Machine-learning estimates for materials that may not exist

1. Ca2MgIn3F9 [R3m, rhombohedral], (In_Ca + Ca_In) defect complex, charge: 0: ML-r2SCAN meta-GGA formation energy of a close antisite pair 0.77 eV
2. Ca5Zr4ScNi4As10 [C2/m, monoclinic], (Zr_As + As_Zr) defect complex, charge: 0: ML-r2SCAN meta-GGA formation energy of a close antisite pair 3.98 eV
3. HgNi5O6 [C2/m, monoclinic], (Ni_Hg + Hg_Ni) defect complex, charge: 0: ML-r2SCAN meta-GGA formation energy of a close antisite pair 0.43 eV
4. Fe3Ge4Ir [P4/mbm, tetragonal], (Ir_Ge + Ge_Ir) defect complex, charge: 0: ML-r2SCAN meta-GGA formation energy of a close antisite pair 1.41 eV